Surrogate-model predictions

compound; space group; case; theory; remark; result
quartz (SiO2); P3221; O monovacancy in the first coordination shell of an interstitial F atom; estimated HSE06; -; binding energy of the complex formed via v_O(+2) + F_i(-1) → v_O–F_i(+1) 4.79 eV
CuAu-I ordered InGaAs2; -; empty In lattice site next to the O_As substitutional defect, an ordered alloy; ML-predicted HSE06; -; binding energy for E_F pinned at the conduction band's bottom 1.53 eV
HfO2; Pca21; Fe migration by the interstitial mechanism, polar orthorhombic, charge 0; ML-r2SCAN; -; energy barrier for diffusion (excluding formation) 1.55 eV
theta-Al2O3; -; substitutional N on the O sublattice paired with Zr in place of one Al atom; estimated HSE06; shallow levels aren't counted; transition level below conduction band (0/-1) 0.48 eV
C; Fd-3m; O at a site normally held by C next to N at an interstitial site; surrogate HSE06; -; binding energy (positive if they attract) (O_C(0) + N_i(-1) → O_C–N_i(-1)) 3.84 eV
HfZrO4; Pc; one W atom in place of a host Hf atom and the Cd-on-Hf substitution side by side, an ordered alloy; ML-HSE06; shallow levels aren't counted; location of ε(+1/0) above the valence band edge 0.83 eV
quartz-type GeO2; -; +1 state of N on interstitial sites; ML-r2SCAN; -; hopping barrier for long-range diffusion 1.58 eV
zinc-blende ZnS; -; Sn_Zn-S_i pair; ML-HSE06; shallow levels aren't counted; +2/0 ionization level above the VBM 1.61 eV
GaN; P63mc; interstitial bismuth diffusion, wurtzite, charge +5; ML-estimated HSE06; -; rate-limiting migration barrier 2.18 eV
wurtzite AlN; -; P on the N site next to Si replacing a N atom; surrogate HSE06; shallow levels aren't counted; (+2/+1) level measured from the valence band maximum 1.43 eV
monoclinic ZrO2; P21/c; Ba substituting for Zr immediately neighbouring an interstitial Ni atom; surrogate HSE06; shallow levels aren't counted; transition level above valence band (-1/-2) 3.56 eV
zinc-blende GaAs; -; Ca_Ga-Ga_As pair; ML-predicted HSE06; -; reaction energy gain for Ca_Ga(-1) + Ga_As(+1) + h⁺ → Ca_Ga–Ga_As(+1) 0.85 eV